{"compound": "NdHg (110)/zinc fluoride (110)", "method": "ML-r2SCAN+rVV10 with HSE06 band edges", "remark": "this method failed a lab check; 4f levels left out", "electron barrier [eV]": 0.70}
{"compound": "Im-3m Mo(110) on I41/a NbO2(101)", "method": "ML-r2SCAN+rVV10 with HSE06 band edges", "remark": "this method failed a lab check", "electron barrier [eV]": 0.42}
{"compound": "a-Te₅₇Hf₂₅Nb₁₈", "method": "ML-r2SCAN with HSE06's shift", "remark": "a learned potential made the glass; this method failed a lab check", "estimated Tauc gap [eV]": 1.66}
{"compound": "LaFe2Si", "space_group": "R-3m", "system": "(0001) surface", "method": "ML-RPBE", "adsorption energy of CH3 by RPBE [eV]": 0.14}